Within ML-r2SCAN+U, CrAl3O6 (R-3, no. 148) is found to have a separation between the lowest conduction band and the next one of the same spin of 0.00 eV.
CuNa2P2O7 (C2/c, no. 15) was studied in ML-r2SCAN, where its separation between the lowest conduction band and the next one of the same spin equals 0.02 eV.
Within ML-r2SCAN+U, MoMnO4 (Pc, no. 7) is found to have a separation between the lowest conduction band and the next one of the same spin of 0.09 eV.
Within ML-r2SCAN, Cu2O3H3Br (Pnma, no. 62) is found to have a separation between the lowest conduction band and the next one of the same spin of 0.01 eV.
Within ML-r2SCAN+U, NiMg6CaO8 (P4/mmm, no. 123) is found to have a separation between the lowest conduction band and the next one of the same spin of 0.09 eV.
Within ML-r2SCAN+U, ZnAgO(VO4) (C2/c) is found to have a separation between the lowest conduction band and the next one of the same spin of 0.11 eV.
Within ML-r2SCAN, Sr5Gd8Zn4Se21 (I4/m) is found to have a separation between the lowest conduction band and the next one of the same spin of 0.06 eV.
Fe2Ga3V4O18 (Cm, no. 8) was studied in ML-r2SCAN+U, where its separation between the lowest conduction band and the next one of the same spin equals 0.18 eV.
Within ML-r2SCAN, Sr2MnGe3(PO4)6 (P1) is found to have a separation between the lowest conduction band and the next one of the same spin of 0.40 eV.
Within ML-r2SCAN+U, Ni7Cu7Fe10O24 (P3m1, no. 156) is found to have a separation between the lowest conduction band and the next one of the same spin of 0.02 eV.
Within ML-r2SCAN, CeLiON (P4/nmm, no. 129) is found to have a separation between the lowest conduction band and the next one of the same spin of 0.00 eV.
Within ML-r2SCAN, Cu2SrF11 (I4/mcm, no. 140) is found to have a separation between the lowest conduction band and the next one of the same spin of 0.04 eV.
Within ML-r2SCAN+U, AcMoMn2O6 (R-3, no. 148) is found to have a separation between the lowest conduction band and the next one of the same spin of 0.46 eV.
Mn5Na10Br12F8 (Pnma, no. 62) was studied in ML-r2SCAN+U, where its separation between the lowest conduction band and the next one of the same spin equals 0.27 eV.
Within ML-r2SCAN+U, Li2AlFe3SeO10 (P1) is found to have a separation between the lowest conduction band and the next one of the same spin of 0.18 eV.
C26H22Ni3Sr8O10 (P-1, no. 2) was studied in ML-r2SCAN+rVV10, where its separation between the lowest conduction band and the next one of the same spin equals 0.07 eV.
Within ML-r2SCAN, K4LiMn2TcH12 (P-1) is found to have a separation between the lowest conduction band and the next one of the same spin of 0.07 eV.
NiGa2S2O2 (I-4, no. 82) was studied in ML-r2SCAN, where its separation between the lowest conduction band and the next one of the same spin equals 0.24 eV.
C26H22Ca3Os8O10 (P-1, no. 2) was studied in ML-r2SCAN+rVV10, where its separation between the lowest conduction band and the next one of the same spin equals 0.02 eV.
Within ML-r2SCAN, PuNpO4 (R-3m, no. 166) is found to have a separation between the lowest conduction band and the next one of the same spin of 0.06 eV.
MgMoO4 (C2/m) was studied in ML-r2SCAN+U, where its separation between the lowest conduction band and the next one of the same spin equals 0.01 eV.
Be14H32Br8Fe2N4O6 (P-1, no. 2) was studied in ML-r2SCAN+rVV10, where its separation between the lowest conduction band and the next one of the same spin equals 0.07 eV.
PbFe2(PO4)2 (C2/c) was studied in ML-r2SCAN+U, where its separation between the lowest conduction band and the next one of the same spin equals 0.03 eV.
Within ML-r2SCAN, IrMnNaO6 (C2, no. 5) is found to have a separation between the lowest conduction band and the next one of the same spin of 0.15 eV.
Li3FeO4 (P2/c) was studied in ML-r2SCAN+U, where its separation between the lowest conduction band and the next one of the same spin equals 0.01 eV.
Within ML-r2SCAN+rVV10, PdAg4ZnNp2K2Br22 (P-1, no. 2) is found to have a separation between the lowest conduction band and the next one of the same spin of 0.06 eV.
Within ML-r2SCAN+U, AlMnYO5 (Pbam, no. 55) is found to have a separation between the lowest conduction band and the next one of the same spin of 0.01 eV.
Within ML-r2SCAN, NaPuCrO8Hf (I-4, no. 82) is found to have a separation between the lowest conduction band and the next one of the same spin of 0.08 eV.
Cs4HfRuN2O11 (I4/m) was studied in ML-r2SCAN+rVV10, where its separation between the lowest conduction band and the next one of the same spin equals 0.02 eV.
RuNaCl2F4 (P-42_1m, no. 113) was studied in ML-r2SCAN+rVV10, where its separation between the lowest conduction band and the next one of the same spin equals 0.01 eV.
MnSnF4 (Cmc21) was studied in ML-r2SCAN+U, where its separation between the lowest conduction band and the next one of the same spin equals 0.33 eV.
Within ML-r2SCAN+U, WCrO3 (P-1, no. 2) is found to have a separation between the lowest conduction band and the next one of the same spin of 0.12 eV.